Rough figures, taken from calculations and perturbed at random

When tin in place of one hafnium atom paired with a missing oxygen atom in monoclinic HfO2 is calculated with approximate HSE06, the 0/-1 charge-state transition energy above the VBM is 4.64 eV.